Compound	Symmetry	Case	Method	Workfunction [eV]
Tb2Y2AlCoIr6 (10-11) surface	#194	-	ML-r2SCAN	3.39
Ti2Ag3In (0001) surface	#166	-	ML-r2SCAN	4.08
La3SnO2 (103) surface	#139	-	ML-r²SCAN+rVV10	2.69
Zn2Ni3Bi2Ir (01-12) surface	#164	-	ML-r2SCAN	4.28
ZrSi (010) surface	#63	-	ML-r2SCAN	3.54
BaAu3Sb (001) surface	#63	-	ML-r2SCAN	3.68
V12CuAl3	Fm-3	(211) surface	ML-r²SCAN+rVV10	4.15
Zr8TePt3O8 (11-23) surface	#166	-	ML-r²SCAN+rVV10	3.60
CuPdTe2 (01-12) surface	#164	-	ML-PBEsol	4.85
Ba5Sr5SiGe4Pt (10-10) surface	#187	-	ML-r2SCAN	2.06
U3TiGe5 (0001) surface	#193	-	ML-r2SCAN	3.45
Nb12CoNi2Pd (312) surface	#200	-	ML-r2SCAN	3.87